GaP2Tl in P-4m2, #115, single Ga ↔ Tl site swap, charge: 0
functional: ML-r²SCAN
formation energy of a close antisite pair: -0.18 eV

U4C3N in R-3m, C and N on each other's sites, charge: 0
functional: ML-r²SCAN
formation energy of a close antisite pair: -0.15 eV

Fe3O8Sr2Y in P4/mmm, #123, single Y ↔ Fe site swap, charge: 0
functional: ML-r²SCAN+U
formation energy of a close antisite pair: 2.16 eV

MnRb2Se2 in Ibam, #72, single Mn ↔ Rb site swap, charge: 0
functional: ML-r²SCAN+rVV10
formation energy of a close antisite pair: 2.90 eV

NbPV in Pnma, #62, single Nb ↔ V site swap, charge: 0
functional: ML-r²SCAN
formation energy of a close antisite pair: 1.15 eV

Fe7Ge10Li2Nd2Ta7 in P-62m, #189, single Fe ↔ Ta site swap, charge: 0
functional: ML-r²SCAN
formation energy of a close antisite pair: 1.17 eV

AlRh2 in P4_2/mnm, #136, single Al ↔ Rh site swap, charge: 0
functional: ML-r²SCAN
formation energy of a close antisite pair: 1.45 eV

BiLaO3 in R-3, #148, single Bi ↔ La site swap, charge: 0
functional: ML-r²SCAN
formation energy of a close antisite pair: 0.39 eV

Ca2MnO4 in I4/mmm, #139, single Mn ↔ Ca site swap, charge: 0
functional: ML-r²SCAN+U
formation energy of a close antisite pair: 5.53 eV

Cd14Dy4Mg2Se5Te17 in P1, #1, single Cd ↔ Mg site swap, charge: 0
functional: ML-r²SCAN+rVV10
formation energy of a close antisite pair: -0.18 eV

Mg3Nb2O8 in Cmce, #64, single Mg ↔ Nb site swap, charge: 0
functional: ML-r²SCAN
formation energy of a close antisite pair: 3.75 eV

Si2Te2Y5 in Cmce, #64, single Te ↔ Si site swap, charge: 0
functional: ML-r²SCAN
formation energy of a close antisite pair: 1.29 eV